Within ML-r2SCAN meta-GGA, the Al5B3(110) surface (I4/mcm) is found to have a work function φ of 4.1 eV.
Within ML-r2SCAN on a learned potential's paths, vacancy-mediated N self-diffusion in Ti4InN3 (R-3m) (path: the easiest) is found to have a diffusion barrier of 3.4 eV.
Within ML-r2SCAN+rVV10 with HSE06 band edges, a Cu3NbS4(110) (P-43m)/HfSiO4(100) (I41/amd) heterostructure is found to have a valence-band offset (Cu3NbS4 minus HfSiO4) of 3.4 eV.
the WB2(0001) (P63/mmc)/HoHg(100) (Pm-3m) interface was studied in ML-r2SCAN+rVV10 (remark: this method failed a lab check), where its interfacial work of separation equals 4.2 J m⁻².